Surrogate-model predictions

cubic Si(111)/zinc-blende AgI(100) interface
functional: ML-estimated r2SCAN+rVV10
work of separation: 1.34 J/m²

P4/nmm ZrSiSe(001) on Pnma Sb2Se3(101)
functional: ML-estimated r2SCAN+rVV10
remark: this method failed a lab check: work of separation
work of separation: 0.21 J/m²

cubic Laves phase LuIr2(111)/full-Heusler Co2MnAl(111) interface
functional: ML-estimated r2SCAN+rVV10
work of separation: 4.78 J/m²

hexagonal LiPd(10-10)/orthorhombic NiSi(001) interface
functional: ML-estimated r2SCAN+rVV10
work of separation: 3.46 J/m²

cubic NbO(100)/orthorhombic Zn2SnO4(001) [spinel (100)] interface
functional: ML-estimated r2SCAN+rVV10
remark: this method failed a lab check: work of separation
work of separation: 3.52 J/m²

Cu3Au-type NbIr3(100)/chalcopyrite CaGeN2(001) interface
functional: ML-estimated r2SCAN+rVV10
remark: this method failed a lab check: work of separation
work of separation: 3.76 J/m²

C2/m ZnV2O6(201) on Cmcm BaZnOS(010)
functional: ML-estimated r2SCAN+rVV10
work of separation: 0.66 J/m²

tetragonal Mo2N(101)/cubic Si(100) interface
functional: ML-estimated r2SCAN+rVV10
remark: this method failed a lab check: work of separation
work of separation: 4.84 J/m²